Within ML-DFT (r2SCAN), Nb2RuSe4 (P-3) is found to have a plasma frequency of 1.86 eV. Within an ML model of the study of a defect (r2SCAN, against HSE06's band edges, with one trapped carrier's self-interaction removed), K incorporated on the La sublattice in lanthanum vanadate (LaVO4) (I41/amd, #141) (remark: further charges may be stable) is found to have a defect's formation energy in mid-gap, under the growth that favours it of 2.34 eV. Within ML-r2SCAN with HSE06's shift, amorphous Co75B25 oxide (remark: a learned potential made the glass; this method failed a lab check) is found to have an estimated Tauc gap of 3.82 eV. Within ML-DD-RSH-CAM, Li incorporated on the Zn sublattice in Be3Te4Zn (P-43m, #215) (remark: further charges may be stable) is found to have a transition level above valence band (0/-1) of 0.09 eV. AsOsSe (P21/c, #14) was studied in ML-DFT (r2SCAN), where its electronic permittivity by r2SCAN equals 16.7. Within ML-HSE06 on a learned potential's paths, Tl migration by the interstitial mechanism in TlOsO3 (P-31c) (charge: 1, path: the easiest) is found to have a migration barrier of 0.33 eV. Within ML-r2SCAN+rVV10, 2L-ReSeS (remark: this method failed a lab check) is found to have a work of separation of 0.333 J/m². Within ML-HSE06+SOC, the GaAsP (87.5% P)/In0.125Al0.125Ga0.75P heterojunction, pseudomorphic on GaAs(001) (remark: this method failed a lab check) is found to have an electron barrier from the first layer into the second of 0.04 eV.